Machine-learning estimates, not calculations

Calculations on a film of Na (110) on corundum-structured Al2O3 (11−20) with ML-r2SCAN+rVV10 (remark: this method failed a lab check: a work of adhesion's change between two substrates) yield a work of interfacial separation per unit area of 0.88 J m-2. With ML-r2SCAN+rVV10, we obtain for RuAl(110) on V2C(111) (ζ-Fe2N structure) (remark: this method has passed no lab check, and failed one on pairs that react) a work of interfacial separation per unit area of 3.94 J m-2. Calculations on ThN (111)/Sn (110) with ML-r2SCAN+rVV10 yield an interface separation energy of 2.5 J m-2. Calculations on cubic CdS (110)/Ca3WO6 (10-1) with ML-r2SCAN+rVV10 yield an interface separation energy of 1.04 J m-2. With ML-r2SCAN+rVV10, we obtain for ZrNi3 (10-11)/NdCd (100) an interface separation energy of 3.74 J m-2. With ML-r2SCAN+rVV10, we obtain for R-3c Ti2O3(01-12) on P63mc MoN(11-20) an interface separation energy of 3.26 J m-2. Calculations on Ga(010) on MgB2(10−11) (aluminium diboride structure) with ML-r2SCAN+rVV10 (remark: this method has passed no lab check, and failed one on pairs that react) yield a work of interfacial separation per unit area of 2.04 J m-2. Calculations on NaF (100)/As2SO6 (001) with ML-r2SCAN+rVV10 yield an interface separation energy of 0.25 J m-2. Calculations on PrH2 (111)/YCu5 (0001) with ML-r2SCAN+rVV10 yield an interface separation energy of 1.88 J m-2. With ML-r2SCAN+rVV10, we obtain for InS (101)/MgB7 (001) an interface separation energy of 2.08 J m-2. Calculations on Gd2BiO2 (001)/LaNi2 (100) with ML-r2SCAN+rVV10 yield an interface separation energy of 2.44 J m-2. Calculations on Sm2O2S (01-11)/PtS (112) with ML-r2SCAN+rVV10 yield an interface separation energy of 1.04 J m-2. With ML-r2SCAN+rVV10, we obtain for Ni3Sn4 (001)/Ca (100) an interface separation energy of 1.84 J m-2. With ML-r2SCAN+rVV10, we obtain for P4/mmm CoPt(101) on P63/mmc V2AlC(0001) an interface separation energy of 5.21 J m-2. With ML-r2SCAN+rVV10, we obtain for Ag (110)/BaNb4O6 (100) an interface separation energy of 1.83 J m-2. With ML-r2SCAN+rVV10, we obtain for YGe3 (001)/NaLuS2 (0001) (remark: this method failed a lab check: work of separation) an interface separation energy of 0.81 J m-2.